# Properties predicted by machine learning for possibly hypothetical materials (not simulated directly)

Q: What does ML-DFT-r2SCAN give for HfTi₇Ga (I4/mmm)?
A: The interband contribution to ε2 at 1.5 eV is 30.